Q: What does ML-PBE0 give for CaDy$_{4}$O$_{8}$Ra (Pmc2$_{1}$) (remark: without LO-TO splitting)?
A: The highest zone-center phonon frequency is 633 cm-1.

Q: What does ML-r2SCAN+rVV10 give for Ag$_{2}$GeHgS$_{3}$Te (Cm) (remark: without LO-TO splitting)?
A: The highest zone-center phonon frequency is 374 cm-1.

Task: estimate the ML-r2SCANh result for Cl$_{2}$Cu$_{2}$O$_{4}$Sr$_{3}$ (Cm) (remark: without LO-TO splitting).
Answer: highest zone-center phonon frequency 574 cm-1

Q: What does ML-r²SCAN give for CdSbTl (Pnma) (remark: without LO-TO splitting)?
A: The highest zone-center phonon frequency is 145 cm-1.

Task: estimate the ML-r²SCAN result for ZnCoFe4O8 (F-43m) (remark: without LO-TO splitting).
Answer: highest zone-center phonon frequency 655 cm-1

Q: What does ML-PBEsol+U give for BiO$_{3}$Sr (R$\bar{3}$) (remark: without LO-TO splitting)?
A: The highest zone-center phonon frequency is 528 cm-1.

Q: What does ML-r²SCAN give for IrO$_{6}$Pt$_{2}$ (Pnnm) (remark: without LO-TO splitting)?
A: The highest zone-center phonon frequency is 707 cm-1.

Task: estimate the ML-r²SCAN result for As$_{4}$Hf$_{9}$Si$_{6}$Yb$_{6}$ (I4/mmm) (remark: without LO-TO splitting).
Answer: highest zone-center phonon frequency 342 cm-1

Q: What does ML-r²SCAN give for Au$_{2}$Cu$_{4}$NbS$_{7}$Sr$_{2}$ (C2/m) (remark: without LO-TO splitting)?
A: The highest zone-center phonon frequency is 382 cm-1.

Q: What does ML-r²SCAN give for Hf$_{6}$Mn$_{4}$PaSi$_{8}$ (C2/m) (remark: without LO-TO splitting)?
A: The highest zone-center phonon frequency is 431 cm-1.

Q: What does ML-r²SCAN give for Mg$_{2}$Rh (Fddd) (remark: without LO-TO splitting)?
A: The highest zone-center phonon frequency is 339 cm-1.

Task: estimate the ML-r²SCAN result for Nb$_{2}$O$_{14}$RbSb$_{3}$Sr (P$\bar{1}$) (remark: without LO-TO splitting).
Answer: highest zone-center phonon frequency 877 cm-1

Q: What does ML-HSEsol give for Cu$_{6}$In$_{6}$Rb$_{2}$S$_{5}$Te$_{9}$ (C2) (remark: without LO-TO splitting)?
A: The highest zone-center phonon frequency is 335 cm-1.

Task: estimate the ML-r²SCAN result for LaAs2N3 (P21/m) (remark: without LO-TO splitting).
Answer: highest zone-center phonon frequency 1062 cm-1

Q: What does ML-r2SCANh give for Al$_{2}$Te$_{5}$ (Pnnm) (remark: without LO-TO splitting)?
A: The highest zone-center phonon frequency is 355 cm-1.

Q: What does ML-HSE give for HfLuO$_{6}$Ta (Pc) (remark: without LO-TO splitting)?
A: The highest zone-center phonon frequency is 841 cm-1.